In place of calculations or measurements, all entries below give a machine-learned model's estimate of what the named method would yield. Some random noise has been added.

ML-estimated HSE06 interstitial-to-cluster binding energy for a monovacancy with four Ge substituted in its first shell in silicon with an extra Hf atom between lattice sites attached (remark: all defects neutral): about 2.8 eV.
If you need the capture energy (drop in energy on adding one neutral interstitial to the neutral cluster) for the Ta_i defect trapped by the Sb3V complex in Ge (Fd-3m), ML-estimated HSE06 gives about 1.8 eV.
The table lists the ML-estimated HSE06 capture energy (drop in energy on adding one neutral interstitial to the neutral cluster) for Si (Fd-3m) containing the Hf interstitial attached to the vacancy-dopant cluster Mg3V as 1.9 eV.
Here the interstitial trapping energy for Mn at an interstitial site added to the vacancy-centred Ge2V cluster in silicon (remark: all defects neutral) is given by ML-estimated HSE06 as 3.5 eV.
Modelling a dopant-vacancy complex of composition Te3NV in silicon with ML-estimated HSE06, one finds that the overall cluster binding energy (all species neutral, positive when more stable than the fully separated parts) is 10.89 eV.
The ML-estimated HSE06 value of the pair binding energy for one Pd atom in an interstitial position directly beside an extra Al atom between lattice sites in silicon (remark: all defects neutral) is 1.2 eV.
Note that the ML-estimated HSE06 binding energy for Y occupying one Si site next to substitutional S on the Ge site in SiGe (remark: all defects neutral) is about 2.9 eV.
Our ML-estimated HSE06 estimate of the sequential binding energy (energy with which the preformed neutral cluster holds one further neutral interstitial) for a single Fe interstitial added to a vacancy decorated with two Sn on adjacent substitutional sites in germanium is 2.8 eV.
The ML-estimated HSE06 incremental interstitial binding energy for the complex formed when an extra Zr atom between lattice sites joins a vacancy decorated with two Bi on adjacent substitutional sites in germanium (remark: all defects neutral) is 2.1 eV.
For H at a site normally held by Ge in the first coordination shell of the Mo_Ge substitutional defect in germanium, the defect-pair binding energy (all species neutral, positive for attraction) expected from ML-estimated HSE06 is 1.88 eV.
Within ML-estimated HSE06, the binding energy (separated minus paired, all defects neutral) for Nb on a host lattice site and S on a host lattice site side by side in silicon comes to 2.3 eV.
What does ML-estimated HSE06 give for the defect binding energy (pair and separate parts all uncharged, positive means bound) of the nearest-neighbour pair of the Au interstitial and the Ag interstitial in Ge (Fd-3m)? 1.1 eV.
The ML-estimated HSE06 functional places the binding energy (drop in energy from two distant neutral defects to one neutral pair) for the nearest-neighbour pair of Fe at an interstitial site and the W_Si substitutional defect in Si at 2.55 eV.
ML-estimated HSE06 binding energy (cost of moving the two defects far apart, all species neutral) for the nearest-neighbour configuration of one W atom in place of a host Si atom and Be substituting for Si in Si (Fd-3m): 0.47 eV.
Using ML-estimated HSE06, we find that the binding energy (drop in energy from two distant neutral defects to one neutral pair) for Na on the Ge sublattice adjacent to the Bi-on-Si substitution in SiGe, ordered as zinc blende (the real alloy is random) is 2.62 eV.
In this work, the pair stabilization energy (energy saved by combining two neutral defects into a neutral complex) for the Zr-on-Si substitution adjacent to Ag at a site normally held by Ge in SiGe, ordered as zinc blende (the real alloy is random) at the ML-estimated HSE06 level is 1.30 eV.
The ML-estimated HSE06 result for the complex binding energy (sum of the two neutral formation energies minus that of the neutral pair) of the first-neighbour pair formed by a single H interstitial and the N interstitial in SiGe is 3.0 eV.
